| formula | symmetry | system | theory | remark | result |
|---|---|---|---|---|---|
| C10H14IInO3 | P21 | - | ML-r²SCAN+rVV10 | - | formation energy per atom -0.30 eV/atom |
| monoclinic AgNa₃F₈ | Cm | - | ML-r²SCAN | - | electron effective mass m* 5.0 m0 |
| K₀.₅Na₀.₅TaO₃/Sr₀.₅Pb₀.₅ZrO₃ heterojunction, strained to SrZr₀.₇₅Sn₀.₂₅O₃ (001) | - | - | an ML model of a dielectric-dependent hybrid+SOC | this method failed a lab check | valence band offset E_v(K₀.₅Na₀.₅TaO₃) − E_v(Sr₀.₅Pb₀.₅ZrO₃) -0.79 eV |
| cobalt in ruthenium at 750 K | - | - | ML-r²SCAN | - | ΔG_seg at grain boundaries -0.33 eV |
| Mn2NbO6 | P42nm | - | ML-r²SCAN | - | predicted band-gap energy 0.14 eV |
| monoclinic Sc₃Mn₄AlSb₁₂O₂₈ | C2/c | - | ML-r²SCAN+U | - | predicted band-gap energy 2.01 eV |
| monoclinic MgBe₂F₆ | C2/c | (1 1 -2) surface plane, from the bulk band edges | ML-r²SCAN | - | VBM depth below vacuum 10.33 eV |
| triclinic H₁₇C₁₅N₂₅O₂₁ | P-1 | - | ML-HSE06 | - | predicted band-gap energy 3.02 eV |